{"formula": "single-layer GaS/Nb (100) interface", "xc": "ML-r2SCAN+rVV10", "unrelaxed work of separation [J/m²]": 5.9}
{"formula": "single-layer BiOCl/RuO2 (110) interface", "xc": "ML-r2SCAN+rVV10", "unrelaxed work of separation [J/m²]": 0.4}
{"formula": "single-layer BiOCl/Os (0001) interface", "xc": "ML-r2SCAN+rVV10", "unrelaxed work of separation [J/m²]": 0.5}
{"formula": "single-layer PbI2/Pt (110) interface", "xc": "ML-r2SCAN+rVV10", "unrelaxed work of separation [J/m²]": 1.4}